ML estimates for real and hypothetical materials.

Calculations on GaPSe2S2 (P1) with ML-r2SCAN+rVV10 yield a density of 3.75 g/cm³. With ML-r2SCAN+U+rVV10 and HSE06, we obtain for Te2SF8 (P1, no. 1) a largest shear thickness coupling k2 of 19.6 %. Calculations on SrFeHgAs2 (P3m1, no. 156) with ML-r²SCAN yield a density of 6.77 g/cm³. Calculations on the wolframite-type InNbO4 (110)/tetragonal CuInSe2 (110) heterojunction with ML-r2SCAN+rVV10 with HSE06 band edges yield a conduction offset (film less substrate) of 1.32 eV.